Machine-learning estimates, not calculations

* R-3m SrNiF6(10-10) on P-421m BaS3(001): ML-r2SCAN+rVV10 W_sep 1.1 J m-2
* PtCoO2(01-12)/AlAs(110) stack: ML-r2SCAN+rVV10 (remark: this method failed a lab check: work of separation) W_sep 1.3 J m-2